Estimates from a network trained on simulations for materials that may not exist (not calculations):

formula & symmetry & system & functional & remark & result \\
\hline
AsSO5 & P-1 & - & ML-DFT-r2SCAN & - & effective mass (holes) 1.57 m₀ \\
BeO(11$\bar{2}$0)–Au(111) interface & - & - & ML-r2SCAN+rVV10 & this method failed a lab check & reversible work per unit area to separate the interface into two free surfaces 0.52 J m⁻² \\
hexagonal SrLi$_{2}$Be$_{4}$Pb$_{2}$O$_{9}$ & P6$_{3}$mc, No. 186 & - & ML-DFT-HSE06 & - & predicted bandgap energy 3.24 eV \\
tetragonal LiGaSnTe$_{4}$ & I$\bar{4}$, No. 82 & neutral $\mathrm{V_{Te}}$ defect, Te-rich conditions & ML-r2SCAN+rVV10 & - & energy of formation 1.50 eV \\
CeNi3Zn2 & P6/mmm & (21-31) surface & ML-DFT-r2SCAN & - & work function 3.76 eV \\
orthorhombic RhAsS & Pca2$_{1}$, No. 29 & $\mathrm{F_{S}}$ defect & ML-DFT-HSE06 & further charges may be stable & ε(+/0) − E$_{v}$ 1.34 eV \\
amorphous B43Sr33Zr17Au7 oxide & - & - & ML-r2SCAN with HSE06's shift & a learned potential made the glass; this method failed a lab check & predicted Tauc optical gap 4.84 eV \\
monolayer ZrNCl on AuIn2(111) & - & - & ML-r2SCAN+rVV10 with HSE06 band edges & this method failed a lab check & n-SBH 0.16 eV \\
orthorhombic Ba$_{2}$CoO$_{3}$ & Immm, No. 71 & neutral $\mathrm{V_{O}}$ defect, O-rich conditions & ML-r2SCAN+rVV10 & - & energy of formation 4.22 eV \\
hexagonal LiBe$_{2}$Al$_{7}$S$_{13}$ & P6$_{1}$, No. 169 & $\mathrm{Al_{i}}$ diffusion, ion charge: 2, path: the easiest & ML-r2SCAN+rVV10 on a learned potential's paths & - & migration energy barrier 1.18 eV \\
cubic LuMg(100)/MAX-phase Ti$_{2}$AlN(0001) interface & - & - & ML-r2SCAN+rVV10 & this method failed a lab check & work per unit area to separate the interface into two free surfaces 2.99 J m⁻² \\
C12H16B2CaO6 & P-1 & - & ML-r2SCAN+U+rVV10 & - & bulk modulus B 17.9 GPa \\
Ca$_{0.5}$Pb$_{0.5}$Zr$_{0.5}$Hf$_{0.5}$O$_{3}$/SrSnO$_{3}$ heterostructure on SrTiO$_{3}$(001) & - & - & an ML model of a dielectric-dependent hybrid + spin-orbit coupling & this method failed a lab check & E$_{c}$(second layer) - E$_{c}$(first layer) -1.59 eV \\
orthorhombic Sb$_{2}$O$_{3}$ & Pccn, No. 56 & $\mathrm{Sn_{Sb}}$ defect & ML-r2SCAN with HSE06 band edges & further charges may be stable & acceptor ionization energy (0/-) 0.86 eV \\
tetragonal NiSrScGaSnO$_{3}$ & P4/nmm, No. 129 & - & ML-DFT-PBEsol & - & predicted bandgap energy 0.00 eV \\
a-SiO$_{2}$/a-HfO$_{2}$ heterostructure with a ternary oxide interlayer of 75 cation% Tm and 25 cation% Be & - & - & ML-DFT-r2SCAN & a learned potential made the glass; this method failed a lab check; the HfO2 is largely crystalline & shift in threshold voltage -0.208 V \\
ScRh$_{3}$ contact on Si(111) & - & - & ML-r2SCAN with HSE06 band edges & this method failed a lab check & n-SBH 0.55 eV \\
tetragonal V$_{2}$NiSi(111) surface & P4/mmm, No. 123 & - & ML-DFT-r2SCAN & - & work function 4.64 eV \\
orthorhombic Zr$_{2}$O(AsO$_{4}$)$_{2}$ & Cmce, No. 64 & neutral $\mathrm{V_{O}}$ defect, O-rich conditions & ML-DFT-r2SCAN & - & energy of formation 2.32 eV \\
rhombohedral BeCN$_{2}$ & R$\bar{3}$m, No. 166 & - & ML-DFT-r2SCAN & - & static ε$_{r}$ 10.4 \\
amorphous Si51Zr28Ni17Zn4 oxide & - & - & ML-r2SCAN+rVV10 & a learned potential made the glass & energy of formation ΔE$_{f}$ -2.98 eV/atom \\
orthorhombic Nd$_{2}$Co$_{5}$B$_{2}$ & Imm2, No. 44 & - & ML-DFT-r2SCAN & - & free-carrier plasma frequency 1.87 eV \\
Lu2Zn2O5 & Pca21 & - & ML-DFT-r2SCAN & - & κ$_{L}$ (avg., isotopically pure, 300 K, r2SCAN-BTE) 6.7 W/(m·K) \\
tetragonal KAgAl$_{2}$S$_{4}$(110) surface & I$\bar{4}$, No. 82 & - & ML-r2SCAN+rVV10 & - & surface formation energy 0.67 J m⁻² \\